Values estimated by a neural network for real and hypothetical materials (not first-principles results):

Q: What does ML-hybrid DFT (HSE06) give for cubic Ca₂TlRuO₆ (Fm3̄m, #225)?
A: The electronic permittivity is 6.11.

Task: estimate the ML-r2SCAN with hybrid band edges result for amorphous Sc0.7Zr0.3O1N0.43 on 4H-SiC (remark: a learned potential made the glass; this method failed a lab check).
Answer: electron barrier -0.06 eV

Task: estimate the ML-DFT (r2SCAN) result for the tetragonal Cs₈Ga (310) surface (I4/m, #87).
Answer: work function 1.90 eV

Q: What does ML-DFT (r2SCAN) give for trigonal Mg₄Sb₂O₉ (P3̄c1, #165)?
A: The static permittivity is 9.3.